Machine-learning estimates, not calculations

Compound; Space group; Case; Functional; Remark; Result
4H-SiC; P63mc; La on Si's site next to interstitial C; ML-predicted HSE; -; pairing energy (> 0 is attractive) for neutral pair from neutral constituents 2.01 eV
monoclinic ZrO2; P21/c; interstitial Cl next to interstitial Cu; surrogate HSE; shallow levels aren't counted; E(+2/+1) - E_VBM 2.37 eV
monoclinic hafnia; -; Y–K complex (Y_Hf–K_i); ML-estimated HSE; -; pairing energy (> 0 is attractive) for Y_Hf^0 + K_i^+1 -> (Y_Hf-K_i)^+1 0.18 eV
sapphire (aluminum oxide); -; Fe–P complex (Fe_Al–P_Al); estimated HSE; shallow levels aren't counted; E(-3/-4) - E_VBM 7.68 eV